# Neural-network predictions for known or invented materials (not calculations)

Y3Au3BiSb3 in R3c, (11-20) surface, from the bulk band edges
functional: ML-HSE06
ionization potential (IP): 4.4 eV

triclinic H12N16NiS12 in P-1, no. 2, (1 0 2) surface, from the bulk band edges
functional: ML-r2SCAN+rVV10
ionization potential (IP): 5.4 eV

Gd2NiO4 in Cmce, (311) surface, from the bulk band edges
functional: ML-HSE06
ionization potential (IP): 5.7 eV

hexagonal In3P2S6Sc3Se6 in P-62m, no. 189, (30-34) surface, from the bulk band edges
functional: ML-HSE06
ionization potential (IP): 6.1 eV

orthorhombic MnMoO4 in Pnma, no. 62, (0 1 0) surface, from the bulk band edges
functional: ML-r2SCAN
ionization potential (IP): 6.4 eV

orthorhombic AuBiCs2 in Cmcm, no. 63, (1 3 0) surface, from the bulk band edges
functional: ML-r2SCAN+rVV10
ionization potential (IP): 2.4 eV

LaNb3O6 in P6322, (0001) surface, from the bulk band edges
functional: ML-HSE06
ionization potential (IP): 2.3 eV

orthorhombic BaBi2Nb2O9 in Cmc21, no. 36, (1 0 0) surface, from the bulk band edges
functional: ML-HSE06
ionization potential (IP): 8.2 eV

orthorhombic O4PbTe in Pbcn, no. 60, (1 0 0) surface, from the bulk band edges
functional: ML-HSE06
ionization potential (IP): 6.3 eV

orthorhombic BaNb2O7Sr in Immm, no. 71, (1 2 1) surface, from the bulk band edges
functional: ML-r2SCAN
ionization potential (IP): 6.2 eV

Sb2O2(SO4) in P21212, (131) surface, from the bulk band edges
functional: ML-HSE06
ionization potential (IP): 7.4 eV

monoclinic Cs5Se6V2 in C2/m, no. 12, (3 1 -1) surface, from the bulk band edges
functional: ML-HSE06
ionization potential (IP): 3.6 eV

Ba3Ca2Mg10Si10O35 in R3m, (11-20) surface, from the bulk band edges
functional: ML-HSE06
ionization potential (IP): 7.4 eV

monoclinic Cl5PSi2 in P21/c, no. 14, (0 1 0) surface, from the bulk band edges
functional: ML-HSE06
ionization potential (IP): 7.4 eV

monoclinic F7H8N2Np in P21/c, no. 14, (1 0 0) surface, from the bulk band edges
functional: ML-r2SCAN+rVV10
ionization potential (IP): 6.0 eV

orthorhombic B2Be2O5 in Pna21, no. 33, (1 0 0) surface, from the bulk band edges
functional: ML-r2SCAN
ionization potential (IP): 8.2 eV

orthorhombic Ba3Br2Si in Fddd, no. 70, (1 1 1) surface, from the bulk band edges
functional: ML-r2SCAN+rVV10
ionization potential (IP): 2.3 eV

orthorhombic FLaO in Amm2, no. 38, (0 1 1) surface, from the bulk band edges
functional: ML-HSE06
ionization potential (IP): 6.5 eV

CdRu(BO3)2 in R-3, (0001) surface, from the bulk band edges
functional: ML-r2SCAN
ionization potential (IP): 4.6 eV

rhombohedral PtS2 in R-3m, no. 166, (10-17) surface, from the bulk band edges
functional: ML-r2SCAN+rVV10
ionization potential (IP): 6.3 eV

monoclinic K4Cl4O8N4H4·2H2O in C2/c, no. 15, (1 0 0) surface, from the bulk band edges
functional: ML-r2SCAN
ionization potential (IP): 6.0 eV

Rb4Si9S9 in P-1, (1-10) surface, from the bulk band edges
functional: ML-r2SCAN
ionization potential (IP): 4.2 eV

TcBr4 in P2/c, (011) surface, from the bulk band edges
functional: ML-r2SCAN+rVV10
ionization potential (IP): 6.7 eV

Cs2RbRh3F12 in R-3m, (01-12) surface, from the bulk band edges
functional: ML-HSE06
ionization potential (IP): 6.8 eV